Neural-network predictions for known or invented materials (not calculations).

ML-r2SCAN with HSE06 band edges run on BAlN2 (I-42d), N on Al's site (remark: further charges may be stable) finished: charge-state transition level (0/+) referenced to the VBM = 2.4 eV
ML-r2SCAN with HSE06 band edges run on AgAlO2 (Pna21), Mg on Al's site (remark: further charges may be stable) finished: charge-state transition level (0/+) referenced to the VBM = 0.4 eV